Machine-learning estimates, not calculations

Q: What does estimated r2SCAN+rVV10 give for Im-3m Na(110) on P3121 IrGe4(10-11)?
A: The work of separation is 1.2 J/m².

Q: What does estimated r2SCAN+rVV10 give for Fd-3m Bi2Ir2O7(111) on Fm-3m Cs2PbCl6(111) (remark: this method failed a lab check: work of separation)?
A: The work of separation is 1.3 J/m².

Task: estimate the estimated r2SCAN+rVV10 result for cubic CaF$_{2}$(111) deposited on tetragonal SnO(001).
Answer: work of separation 0.2 J/m²

Q: What does estimated r2SCAN+rVV10 give for cubic AlAs(110) deposited on trigonal BaMg$_{2}$Bi$_{2}$(10$\bar{1}$1)?
A: The work of separation is 0.6 J/m².

Q: What does estimated r2SCAN+rVV10 give for the SiO$_{2}$(111) (α-cristobalite structure)/Pb(111) interface (remark: this method failed a lab check: a work of adhesion's change between two substrates)?
A: The work of separation is 0.4 J/m².

Q: What does estimated r2SCAN+rVV10 give for monoclinic Cu$_{2}$SiSe$_{3}$(010) deposited on tetragonal CaMoO$_{4}$(101)?
A: The work of separation is 0.4 J/m².

Q: What does estimated r2SCAN+rVV10 give for the MgO(110) (rock salt type)/Ca(111) interface (remark: this method failed a lab check: a work of adhesion's change between two substrates)?
A: The work of separation is 1.7 J/m².

Task: estimate the estimated r2SCAN+rVV10 result for D022 NbGa$_{3}$(101) deposited on hexagonal Li$_{3}$P(0001) (remark: this method failed a lab check: work of separation).
Answer: work of separation 1.3 J/m²

Q: What does estimated r2SCAN+rVV10 give for Fd-3m LuRh2(100) on Pm-3m YZn(110)?
A: The work of separation is 3.6 J/m².

Q: What does estimated r2SCAN+rVV10 give for chalcopyrite-type CuPN$_{2}$(100) deposited on rhombohedral Al$_{4}$C$_{3}$(0001)?
A: The work of separation is 2 J/m².

Task: estimate the estimated r2SCAN+rVV10 result for C49 ZrSi$_{2}$(001) deposited on monoclinic HgCdO$_{2}$(11$\bar{1}$) (remark: this method failed a lab check: work of separation).
Answer: work of separation 2.2 J/m²

Task: estimate the estimated r2SCAN+rVV10 result for the VSi$_{2}$(0001) (C40 type)/Sc(0001) interface (remark: this method has passed no lab check, and failed one on pairs that react).
Answer: work of separation 3.5 J/m²

Task: estimate the estimated r2SCAN+rVV10 result for rutile RuO$_{2}$(101) deposited on cubic Fe(100).
Answer: work of separation 3.6 J/m²

Q: What does estimated r2SCAN+rVV10 give for the TiAl-terminated Ti$_{3}$AlN(001) (antiperovskite type)/Ti(0001) interface (remark: this method has passed no lab check, and failed one on pairs that react)?
A: The work of separation is 3.6 J/m².

Q: What does estimated r2SCAN+rVV10 give for hexagonal Tm(0001) deposited on cubic LaPt$_{2}$(111)?
A: The work of separation is 3.1 J/m².

Task: estimate the estimated r2SCAN+rVV10 result for Fm-3m DyH2(111) on P-1 In4Sn3O12(01-1) (remark: this method failed a lab check: work of separation).
Answer: work of separation 2.8 J/m²